Estimated by a model fitted to DFT

formula	functional	work per unit area to separate the interface into two free surfaces [J/m2]
R-3m Y2C(0001) on Fd-3m Ti2C(111)	ML-r2SCAN+rVV10	3.38